Estimates for ideal, clean interfaces

When Zn(0001) on LaAlO3(10−10) (rhombohedral perovskite structure) is calculated with ML-r2SCAN+rVV10 (remark: this method failed a lab check: a work of adhesion's change between two substrates), the ideal work of separation is 0.67 J m-2.
When Pt(001) on MoO2(100) (tugarinovite structure) is calculated with ML-r2SCAN+rVV10 (remark: this method has passed no lab check, and failed one on pairs that react), the ideal work of separation is 2.03 J m-2.
We ran ML-r2SCAN+rVV10 on NaRhO2(10-14)/Ba2BiSbO6(01-12) and found that its ideal work of separation is 0.81 J m-2.
We ran ML-r2SCAN+rVV10 on GaSb(111)B/hexagonal CdSe(0001)A and found that its ideal work of separation is 1.39 J m-2.
We ran ML-r2SCAN+rVV10 on I4/mcm TiSb2(110) on Pm-3m HfIr3(100) and found that its ideal work of separation is 3.65 J m-2.
We ran ML-r2SCAN+rVV10 on BeO(11-20)/ScPtSb(100) and found that its ideal work of separation is 0.54 J m-2.
We ran ML-r2SCAN+rVV10 on Gd2BiO2(101)/Ni3S2(21-31) and found that its ideal work of separation is 1.32 J m-2.
We ran ML-r2SCAN+rVV10 on P4/mbm Nb3Si2(100) on Fm-3m YN(100) (remark: this method failed a lab check: work of separation) and found that its ideal work of separation is 2.48 J m-2.
When I4/mmm Pt2Si(100) on Pm-3n Mo3Ge(110) is calculated with ML-r2SCAN+rVV10, the ideal work of separation is 4.32 J m-2.
We ran ML-r2SCAN+rVV10 on ThNi2(10-10)/GaAs(110) (remark: this method failed a lab check: work of separation) and found that its ideal work of separation is 3.19 J m-2.
We ran ML-r2SCAN+rVV10 on Ba3In2O6(001)/ZnGa2O4(100) and found that its ideal work of separation is 1.5 J m-2.
When Fm-3m Fe3Si(111) on P4/nmm BiOI(001) is calculated with ML-r2SCAN+rVV10 (remark: this method failed a lab check: work of separation), the ideal work of separation is 0.63 J m-2.
When MgAu(111)/PrHg(111) is calculated with ML-r2SCAN+rVV10, the ideal work of separation is 2.19 J m-2.
We ran ML-r2SCAN+rVV10 on Na3As(0001)/AlSb(110) and found that its ideal work of separation is 0.41 J m-2.
We ran ML-r2SCAN+rVV10 on I4/mmm TiAl3(112) on Pm-3m NbRh3(110) and found that its ideal work of separation is 4.56 J m-2.
We ran ML-r2SCAN+rVV10 on CaCd2As2(0001)/MoSe2(0001) and found that its ideal work of separation is 0.43 J m-2.
When AgGaS2(110)/CuInO2(01-12) is calculated with ML-r2SCAN+rVV10, the ideal work of separation is 0.71 J m-2.
We ran ML-r2SCAN+rVV10 on NaCl(100)/NaTmS2(10-14) and found that its ideal work of separation is 0.74 J m-2.
We ran ML-r2SCAN+rVV10 on CdSnAs2(100)/RuAs2(101) and found that its ideal work of separation is 1.4 J m-2.
We ran ML-r2SCAN+rVV10 on Ni(110)/hexagonal C(0001) and found that its ideal work of separation is 0.86 J m-2.
When RhTe(10-11)/AgScO2(01-12) is calculated with ML-r2SCAN+rVV10 (remark: this method failed a lab check: work of separation), the ideal work of separation is 0.97 J m-2.
We ran ML-r2SCAN+rVV10 on HfO2(011) [Pbca]/AlPO4(10-10) and found that its ideal work of separation is 1.61 J m-2.
We ran ML-r2SCAN+rVV10 on hexagonal BN(0001)/BaAgP(0001) and found that its ideal work of separation is 0.38 J m-2.
We ran ML-r2SCAN+rVV10 on Hf(10-11)/NbC(100) and found that its ideal work of separation is 3.76 J m-2.
We ran ML-r2SCAN+rVV10 on YGa2(11-20)/fcc Co(111) and found that its ideal work of separation is 3.24 J m-2.
We ran ML-r2SCAN+rVV10 on tetragonal HfO2(100)/TiCoSb(110) and found that its ideal work of separation is 1.78 J m-2.
When Ta(100)/ScPtSb(110) is calculated with ML-r2SCAN+rVV10 (remark: this method failed a lab check: work of separation), the ideal work of separation is 2.72 J m-2.
We ran ML-r2SCAN+rVV10 on I-42d CuBSe2(101) on P-3m1 Cs2PtC2(10-10) and found that its ideal work of separation is 0.48 J m-2.
When PtSb(10-10)/Sn(110) is calculated with ML-r2SCAN+rVV10, the ideal work of separation is 1.29 J m-2.
We ran ML-r2SCAN+rVV10 on AlF3(10-14)/K2Se(110) and found that its ideal work of separation is 0.65 J m-2.
When Zr(0001) in contact with MoSi2(110) is calculated with ML-r2SCAN+rVV10 (remark: this method has passed no lab check, and failed one on pairs that react), the ideal work of separation is 3.99 J m-2.
When YGe(001)/orthorhombic SrZrO3(001) is calculated with ML-r2SCAN+rVV10 (remark: this method failed a lab check: work of separation), the ideal work of separation is 1.41 J m-2.